Values estimated by a neural network for possibly hypothetical materials (not calculations):

[ML-r2SCAN] Lu3InO6 [Cm] (remark: without LO-TO splitting): top zone-centre optical mode = 624 1/cm
[ML-r2SCAN+rVV10] Rb7H5Se [Cmcm] (remark: without LO-TO splitting): top zone-centre optical mode = 992 1/cm
[ML-r2SCAN+rVV10] ZnGe4P4Se [R3m] (remark: without LO-TO splitting): top zone-centre optical mode = 399 1/cm
[ML-HSE06] Sm4GaSbS9 [Aea2] (remark: without LO-TO splitting): top zone-centre optical mode = 397 1/cm
[ML-r2SCAN+rVV10] CH5B9Br5Cs [P4/nmm] (remark: without LO-TO splitting): top zone-centre optical mode = 2891 1/cm
[ML-r2SCAN+rVV10] SnRbKTeS2 [C2/m] (remark: without LO-TO splitting): top zone-centre optical mode = 366 1/cm
[ML-r2SCAN] SnGa6O10F2 [C2/m] (remark: without LO-TO splitting): top zone-centre optical mode = 818 1/cm
[ML-r2SCAN] KTb2NdSe3S2 [P-1] (remark: without LO-TO splitting): top zone-centre optical mode = 275 1/cm
[ML-r2SCAN] BaCsBS3 [Cc] (remark: without LO-TO splitting): top zone-centre optical mode = 871 1/cm
[ML-r2SCAN+rVV10] GaIn2Sb3 [I-4m2] (remark: without LO-TO splitting): top zone-centre optical mode = 208 1/cm
[ML-r2SCAN] PuO2 [Fm-3m] (remark: without LO-TO splitting): top zone-centre optical mode = 441 1/cm
[ML-r2SCAN+rVV10] C13H13N3O5 [P-1] (remark: without LO-TO splitting): top zone-centre optical mode = 3309 1/cm
[ML-r2SCAN] PdGeS [Pca21] (remark: without LO-TO splitting): top zone-centre optical mode = 348 1/cm
[ML-r2SCAN] CaBi5 [P-3m1] (remark: without LO-TO splitting): top zone-centre optical mode = 159 1/cm
[ML-r2SCAN+rVV10] Sr6TeSe2S3 [C2/m] (remark: without LO-TO splitting): top zone-centre optical mode = 228 1/cm
[ML-r2SCAN+rVV10] Al2ZnTe2S2 [C2] (remark: without LO-TO splitting): top zone-centre optical mode = 424 1/cm
[ML-r2SCAN] Cu2ZnSb2S5 [Cm] (remark: without LO-TO splitting): top zone-centre optical mode = 336 1/cm
[ML-r2SCAN] ScLaSi2O7 [C2] (remark: without LO-TO splitting): top zone-centre optical mode = 1022 1/cm
[ML-r2SCAN] LiCdAsS3 [Cc] (remark: without LO-TO splitting): top zone-centre optical mode = 408 1/cm
[ML-HSE06] Ti3ZrB2Se8O3 [P2] (remark: without LO-TO splitting): top zone-centre optical mode = 1370 1/cm
[ML-r2SCAN+rVV10] AcBa2NaTe4 [P2/m] (remark: without LO-TO splitting): top zone-centre optical mode = 141 1/cm
[ML-r2SCAN] SnHf3Se3S4 [C2/m] (remark: without LO-TO splitting): top zone-centre optical mode = 305 1/cm
[ML-HSEsol] In3CaAs3Te [Pmn21] (remark: without LO-TO splitting): top zone-centre optical mode = 253 1/cm
[ML-HSE06] Ag2Sr2Te3O12 [I213] (remark: without LO-TO splitting): top zone-centre optical mode = 775 1/cm